Estimates from a network trained on simulations for possibly hypothetical materials (not calculations).

When lanthanum hexaboride on an aluminum phosphide (001) substrate is calculated with ML-r²SCAN, the interface energy is 1.37 J m-2.
When V2Ga5 on c-BN(001) is calculated with ML-r²SCAN, the interface energy is 4.09 J m-2.
We ran ML-r²SCAN on scandium phosphide on a diamond(100) substrate and found that its interface energy is 4.21 J m-2.
When TaNi2Ga on a gallium arsenide (110) substrate is calculated with ML-r²SCAN, the interface energy is 0.97 J m-2.
We ran ML-r²SCAN on AuGa on a gallium arsenide (100) substrate and found that its interface energy is 0.77 J m-2.
When vanadium digermanide on a CdZnTe2(110) substrate is calculated with ML-r²SCAN, the interface energy is 1.13 J m-2.
When RhSn on AlGaN2(0001) is calculated with ML-r²SCAN, the interface energy is 1.75 J m-2.
When titanium monoboride on a 4H-SiC(000-1) substrate is calculated with ML-r²SCAN, the interface energy is 1.71 J m-2.